Approximate values from a learned model for real and hypothetical materials (not first-principles results):

Task: estimate the ML-r²SCAN+rVV10 result for C3H12Li2N6O7S (C2/c).
Answer: hole effective mass mp* 12 m_0

Task: estimate the ML-r²SCAN+rVV10 result for Cs2Rb3KTa2O8 (#146).
Answer: hole effective mass mp* 14 m_0

Q: What does ML-r²SCAN+rVV10 give for Sr10SnSb3As4 (#9)?
A: The hole effective mass mp* is 1.9 m_0.

Task: estimate the ML-DFT-r2SCAN result for Cs2TlRuF6 (#225).
Answer: hole effective mass mp* 35 m_0

Task: estimate the ML-DFT-r2SCAN result for NaPF6 (#1).
Answer: hole effective mass mp* 22 m_0

Task: estimate the ML-r²SCAN+rVV10 result for Ta3SI7 (P3m1).
Answer: hole effective mass mp* 5 m_0

Q: What does ML-r²SCAN+rVV10 give for RbTaCl6 (#15)?
A: The hole effective mass mp* is 5 m_0.

Task: estimate the ML-DFT-r2SCAN result for B6Ge (#215).
Answer: hole effective mass mp* 0.4 m_0